Surrogate-model predictions

compound; functional; remark; result
orthorhombic Pd₂B(010)/rhombohedral RbDyS₂(101̄1); surrogate r²SCAN+rVV10; this method failed a lab check: work of separation; work per unit area to separate the interface into two free surfaces 1.02 J m-2
cubic YSb(100)/Heusler Co₂MnSn(110); surrogate r²SCAN+rVV10; -; work per unit area to separate the interface into two free surfaces 1.79 J m-2
orthorhombic Ir₂Si(001)/delafossite CuCrO₂(11̄02); surrogate r²SCAN+rVV10; this method failed a lab check: work of separation; work per unit area to separate the interface into two free surfaces 1.75 J m-2
P4/mmm MnIr(112) on F-43m GaN(110); surrogate r²SCAN+rVV10; this method failed a lab check: work of separation; work per unit area to separate the interface into two free surfaces 2.53 J m-2
P-421c Pd4S(100) on Cmcm ZrSi(001); surrogate r²SCAN+rVV10; -; work per unit area to separate the interface into two free surfaces 4.28 J m-2
Zr(0001)/Ti₂N(101) interface; surrogate r²SCAN+rVV10; this method has passed no lab check, and failed one on pairs that react; reversible work per unit area to separate the interface into two free surfaces 3.73 J m-2
Cd(0001)/SrF₂(111) interface; surrogate r²SCAN+rVV10; this method failed a lab check: a work of adhesion's change between two substrates; reversible work per unit area to separate the interface into two free surfaces 0.32 J m-2
monoclinic Co₂Al₉(101)/fcc Au(100); surrogate r²SCAN+rVV10; -; work per unit area to separate the interface into two free surfaces 2.94 J m-2
cubic VH₂(110)/cubic DyH₂(110); surrogate r²SCAN+rVV10; -; work per unit area to separate the interface into two free surfaces 1.95 J m-2
Pmmn RuB2(110) on Pm-3m ScPd3(100); surrogate r²SCAN+rVV10; -; work per unit area to separate the interface into two free surfaces 3.8 J m-2
Cmcm Hf3AlN(001) on P21/c Co2Al9(001); surrogate r²SCAN+rVV10; -; work per unit area to separate the interface into two free surfaces 3.25 J m-2
cubic Nb₃Sn(111)/trigonal CaCd₂As₂(0001); surrogate r²SCAN+rVV10; this method failed a lab check: work of separation; work per unit area to separate the interface into two free surfaces 2.42 J m-2
P63/mmc Mg(0001) on P6/mmm YCu5(0001); surrogate r²SCAN+rVV10; -; work per unit area to separate the interface into two free surfaces 2.17 J m-2
tetragonal Mo₃B₂(100)/cubic YSe(100); surrogate r²SCAN+rVV10; -; work per unit area to separate the interface into two free surfaces 2.35 J m-2
fcc Al(111)/c-BN(111)B; surrogate r²SCAN+rVV10; this method failed a lab check: work of separation; work per unit area to separate the interface into two free surfaces 3.13 J m-2
CsCl-type TmTl(110)/tetragonal Si₃Ge(112) [diamond structure (110)]; surrogate r²SCAN+rVV10; this method failed a lab check: work of separation; work per unit area to separate the interface into two free surfaces 2.39 J m-2
V(110)/BaSO₄(100) interface; surrogate r²SCAN+rVV10; this method failed a lab check: a work of adhesion's change between two substrates; reversible work per unit area to separate the interface into two free surfaces 0.97 J m-2
hexagonal NbSi₂(101̄1)/cubic GaN(110); surrogate r²SCAN+rVV10; this method failed a lab check: work of separation; work per unit area to separate the interface into two free surfaces 2.52 J m-2
CuZn(110)/Ta₃N₅(110) interface; surrogate r²SCAN+rVV10; this method failed its lab check; reversible work per unit area to separate the interface into two free surfaces 1.19 J m-2
Fm-3m PtIn2(111) on P63/mmc ZrNi3(0001); surrogate r²SCAN+rVV10; -; work per unit area to separate the interface into two free surfaces 2.55 J m-2
Cu(001)/Li₃PO₄(010) interface; surrogate r²SCAN+rVV10; this method failed a lab check: a work of adhesion's change between two substrates; reversible work per unit area to separate the interface into two free surfaces 0.68 J m-2
R-3m PtCoO2(11-20) on P63/mmc Mg(0001); surrogate r²SCAN+rVV10; -; work per unit area to separate the interface into two free surfaces 2.76 J m-2
rhombohedral PdCoO₂(0001)/rhombohedral CdCl₂(0001); surrogate r²SCAN+rVV10; this method failed a lab check: work of separation; work per unit area to separate the interface into two free surfaces 1.18 J m-2
bcc Ta(110)/tetragonal ZnF₂(100); surrogate r²SCAN+rVV10; this method failed a lab check: work of separation; work per unit area to separate the interface into two free surfaces 2.68 J m-2